Properties predicted by machine learning for possibly hypothetical materials (not first-principles results).

1. Te(10-10) deposited on Li2O(111): ML-r²SCAN+rVV10 with HSE06 band edges valence band step from the substrate to the film 1.1 eV
2. Ge(100) deposited on ZnIn2Se4(100): ML-r²SCAN+rVV10 with HSE06 band edges valence band step from the substrate to the film 1.3 eV
3. ZnAl2S4(100) deposited on BaSnO3(110): ML-r²SCAN+rVV10 with HSE06 band edges valence band step from the substrate to the film 1.6 eV
4. Fm-3m NaCl(100) on Cmce LaOS(201): ML-r²SCAN+rVV10 with HSE06 band edges valence band step from the substrate to the film -3.4 eV
5. trigonal GeO2(10-10) deposited on ZrS3(001): ML-r²SCAN+rVV10 with HSE06 band edges valence band step from the substrate to the film -2.4 eV
6. LaOBr(001) deposited on MgSe2(100): ML-r²SCAN+rVV10 with HSE06 band edges valence band step from the substrate to the film -2.0 eV
7. CsCl(110) deposited on SrSe(100): ML-r²SCAN+rVV10 with HSE06 band edges valence band step from the substrate to the film -2.6 eV
8. CuGaS2(101) deposited on Ba2Bi2O5(100): ML-r²SCAN+rVV10 with HSE06 band edges valence band step from the substrate to the film 1.0 eV
9. BaZrN2(001) deposited on DyNiSb(100): ML-r²SCAN+rVV10 with HSE06 band edges (remark: 4f levels left out) valence band step from the substrate to the film -1.1 eV
10. CaS(100) deposited on BaZnF4(010), fit 2: ML-r²SCAN+rVV10 with HSE06 band edges valence band step from the substrate to the film 4.4 eV
11. PbS(100) deposited on ScOF(0001) (R-3m): ML-r²SCAN+rVV10 with HSE06 band edges valence band step from the substrate to the film 3.6 eV
12. CaS(100) deposited on rhombohedral CuAlO2(01-12): ML-r²SCAN+rVV10 with HSE06 band edges valence band step from the substrate to the film 0.1 eV
13. Gd2Ti2O7(100) deposited on CsPbCl3(100): ML-r²SCAN+rVV10 with HSE06 band edges (remark: 4f levels left out) valence band step from the substrate to the film -2.5 eV
14. HfGeTe4(010) deposited on SrCaGe(100): ML-r²SCAN+rVV10 with HSE06 band edges valence band step from the substrate to the film -0.3 eV
15. Pna21 ZnGeN2(010) on F-43m CdTe(100), fit 2: ML-r²SCAN+rVV10 with HSE06 band edges valence band step from the substrate to the film -1.2 eV
16. CsAgO(110) deposited on RbI(110), fit 2: ML-r²SCAN+rVV10 with HSE06 band edges valence band step from the substrate to the film 1.1 eV
17. hexagonal MoTe2(0001) deposited on CaZrO3(010): ML-r²SCAN+rVV10 with HSE06 band edges valence band step from the substrate to the film 1.7 eV
18. Th3N4(0001) deposited on cubic ZrO2(111): ML-r²SCAN+rVV10 with HSE06 band edges valence band step from the substrate to the film 2.3 eV
19. Immm Sr2PdO3(001) on P21/m ZrSe3(001): ML-r²SCAN+rVV10 with HSE06 band edges valence band step from the substrate to the film -0.2 eV
20. Li3As(10-10) deposited on rhombohedral Al2O3(01-12): ML-r²SCAN+rVV10 with HSE06 band edges valence band step from the substrate to the film 4.1 eV
21. SiGe(110) deposited on AgInTe2(001): ML-r²SCAN+rVV10 with HSE06 band edges valence band step from the substrate to the film 0.2 eV
22. AlSb(110) deposited on Na3AgO2(112): ML-r²SCAN+rVV10 with HSE06 band edges valence band step from the substrate to the film 0.8 eV
23. Pn-3m Cu2O(111) on Fm-3m Mg2Sn(110): ML-r²SCAN+rVV10 with HSE06 band edges valence band step from the substrate to the film -1.3 eV
24. MgCl2(0001) deposited on SiO2(101) (I-42d): ML-r²SCAN+rVV10 with HSE06 band edges valence band step from the substrate to the film 1.4 eV